amorphous Fe0.8B0.1Ti0.1 alloy by ML-r2SCAN meta-GGA (remark: a learned potential made the glass) → formation energy per atom (E_form) 0.05 eV per atom
amorphous Si80Pt20 oxynitride with 68% N by ML-r2SCAN meta-GGA (remark: a learned potential made the glass) → low-frequency dielectric constant 9.0
BaTl3Ir2F15 (space group C2221) by ML-DD-RSH-CAM with spin-orbit coupling → estimated electronic band gap 3.73 eV
orthorhombic OsP2(101)/hexagonal WS2(0001) heterojunction by ML-r²SCAN+rVV10 with HSE06 band edges → band offset VBM(film) − VBM(substrate) 0.12 eV
SrSe (space group Pnma), (100)-oriented surface by ML-r²SCAN+rVV10 → ionization energy 4.74 eV
YNiIrSn2 (space group P4mm) by ML-r2SCAN meta-GGA → unscreened plasma frequency 4.28 eV
Fr2AuO2 (space group R3m) by ML-r²SCAN+rVV10 → B_0 25.2 GPa
CaSn4Te5 (space group C2/m) by ML-r2SCAN meta-GGA → effective mass of a hole (m*_h) 0.126 m₀
HfAs2O6F2 (space group P-3m1) by ML-r²SCAN+D4 → shear modulus 29.4 GPa
a-As0.49Te0.46Se0.05 by ML-r²SCAN with HSE06's shift (remark: a learned potential made the glass; this method failed a lab check) → estimated E_Tauc 0.72 eV
MgPt2Zn6 (space group C2/m) by ML-r2SCAN meta-GGA → unscreened plasma frequency 6.41 eV
Ca3Hf2S7 (space group Cmc21), (110)-oriented surface, from the bulk band edges by ML-HSE06 hybrid DFT → ionization energy 6.63 eV